Machine-learning estimates, not calculations

ZnS [F-43m], Ge migration by the interstitial mechanism, zinc-blende, charge 0 by surrogate HSE06 -> migration barrier 0.73 eV
ZrO2 [P21/c, #14], Mo_i migration, monoclinic, q = 0 by ML-estimated r2SCAN -> migration barrier 2.57 eV
diamond cubic Si [Fd-3m], S on Si's site next to interstitial Mn by ML-HSE06 -> binding energy of the complex for (S_Si–Mn_i)[+1] from S_Si[0] + Mn_i[+1] (positive = bound) 1.56 eV
alpha-GaN, nitrogen divacancy (Vac_N–Vac_N) by ML-predicted HSE06 -> binding energy of the complex for neutral defects (positive = bound) 1.07 eV
AlN [P63mc, #186], Vac_Al-mediated Na_Al diffusion, wurtzite, q = -5 by ML-predicted r2SCAN -> migration barrier 2.53 eV
4H-SiC, sodium–nitrogen complex (Na_i–N_C) by ML-estimated HSE06 -> binding energy of the complex for (N_C–Na_i)[+2] from N_C[+1] + Na_i[+1] (positive = bound) -0.52 eV
2H-MoS2 [P63/mmc, #194], antimony–magnesium complex (Sb_Mo–Mg_Mo) by ML-predicted HSE06 -> binding energy of the complex for neutral defects (positive = bound) 0.54 eV
zincblende GaP, hydrogen–beryllium complex (H_i–Be_i) by ML-predicted HSE06 -> binding energy of the complex for (Be_i–H_i)[+1] from Be_i[0] + H_i[+1] (positive = bound) 1.83 eV
beta-Si3N4, gallium–boron complex (Ga_N–B_Si) by estimated HSE06 -> binding energy of the complex for (B_Si–Ga_N)[+3] from B_Si[0] + Ga_N[+3] (positive = bound) 4.13 eV
cubic Sc2O3, antimony–calcium complex (Sb_Sc–Ca_Sc) by surrogate HSE06 (remark: shallow levels aren't counted) -> (−1/+1) thermodynamic transition level above the valence band edge 3.69 eV
tetragonal SrTiO3, vacancy–yttrium complex (Vac_Ti–Y_Sr) by ML-predicted HSE06 (remark: shallow levels aren't counted) -> (−3/+1) thermodynamic transition level above the valence band edge 1.21 eV
SiO2 [P3221, #154], Re_i migration, α-quartz, q = +2 by surrogate r2SCAN -> migration barrier 0.99 eV
zincblende CdTe, tantalum–sulfur complex (Ta_Cd–S_Te) by ML-predicted HSE06 -> binding energy of the complex for EF = Ev + Eg/2 (positive = bound) 0.1 eV
ceria (CeO2), zirconium–strontium complex (Zr_Ce–Sr_Ce) by ML-estimated HSE06 -> binding energy of the complex for (Sr_Ce–Zr_Ce)[−1] from Sr_Ce[−1] + Zr_Ce[0] (positive = bound) 0.51 eV
fluorite CaF2, yttrium–nitrogen complex (Y_Ca–N_F) by estimated HSE06 -> binding energy of the complex for (N_F–Y_Ca)[+2] from N_F[+1] + Y_Ca[+1] (positive = bound) -0.43 eV
B4 ZnO, chromium–copper complex (Cr_i–Cu_Zn) by ML-HSE06 -> binding energy of the complex for (Cu_Zn–Cr_i)[+2] from Cu_Zn[0] + Cr_i[+2] (positive = bound) 0.61 eV
2H-WS2, nickel–lithium complex (Ni_i–Li_i) by ML-estimated HSE06 -> binding energy of the complex for (Li_i–Ni_i)[+1] from Li_i[+1] + Ni_i[0] (positive = bound) 0.02 eV
bromellite (BeO), niobium–magnesium complex (Nb_Be–Mg_Be) by surrogate HSE06 (remark: shallow levels aren't counted) -> (−4/−3) thermodynamic transition level above the valence band edge 9.37 eV
rutile SnO2 [P42/mnm, #136], chromium–molybdenum complex (Cr_i–Mo_Sn) by ML-predicted HSE06 -> binding energy of the complex for n-type limit, EF = Ec (positive = bound) 0.82 eV
tetragonal SnO, carbon–carbon complex (C_i–C_Sn) by surrogate HSE06 (remark: shallow levels aren't counted) -> (0/+2) thermodynamic transition level above the valence band edge 0.58 eV
C [Fd-3m], vanadium (V, which isn't a vacancy) on C's site next to interstitial Li by ML-HSE06 (remark: shallow levels aren't counted) -> (+1/+2) thermodynamic transition level above the valence band edge 1.05 eV
zircon-type HfSiO4, tungsten–nickel complex (W_Si–Ni_Hf) by ML-HSE06 -> binding energy of the complex for (Ni_Hf–W_Si)[−4] from Ni_Hf[−3] + W_Si[−1] (positive = bound) 0.23 eV
zincblende GaAs, manganese–antimony complex (Mn_i–Sb_Ga) by estimated HSE06 -> binding energy of the complex for (Sb_Ga–Mn_i)[+1] from Sb_Ga[+2] + Mn_i[0] + e⁻ (positive = bound) 0.31 eV
Al2O3 [C2/m, #12], Ru_i migration, θ-phase, q = +4 by ML-estimated r2SCAN -> migration barrier 1.99 eV
zinc-blende SiGe [F-43m], As on Si's site next to Zr on Ge's site, an ordered alloy by ML-HSE06 -> binding energy of the complex for n-type limit, EF = Ec (positive = bound) 0.39 eV
anatase (TiO2), beryllium–beryllium complex (Be_Ti–Be_Ti) by ML-predicted HSE06 (remark: shallow levels aren't counted) -> (−4/−2) thermodynamic transition level above the valence band edge 1.62 eV
β-Ga2O3 [C2/m], C on O's site next to Ge on Ga's site by estimated HSE06 -> binding energy of the complex for (C_O–Ge_Ga)[+5] from C_O[+4] + Ge_Ga[+1] (positive = bound) -1.06 eV
rhombohedral perovskite LaAlO3, manganese–vacancy complex (Mn_i–Vac_O) by surrogate HSE06 (remark: shallow levels aren't counted) -> (+5/+6) thermodynamic transition level below the conduction band edge 4.69 eV
cubic BAs [F-43m, #216], manganese–manganese complex (Mn_i–Mn_i) by ML-predicted HSE06 -> binding energy of the complex for p-type limit, EF = Ev (positive = bound) 0.34 eV
ZrSiO4 [I41/amd], C on Si's site next to Li on Zr's site by ML-HSE06 -> binding energy of the complex for (C_Si–Li_Zr)[+1] from C_Si[+1] + Li_Zr[0] (positive = bound) 1 eV
ferroelectric orthorhombic HfO2, cadmium–boron complex (Cd_Hf–B_Hf) by ML-estimated HSE06 -> binding energy of the complex for neutral defects (positive = bound) 1.31 eV
MgO [Fm-3m, #225], hafnium–carbon complex (Hf_Mg–C_O) by ML-predicted HSE06 -> binding energy of the complex for neutral defects (positive = bound) 6.25 eV